ML estimates for known or invented materials (not first-principles results):

[ML-r2SCAN] Na₁₄LiCuSi₁₆O₁₆Cl₁₆ (space group P1): predicted energy gap = 2.1 eV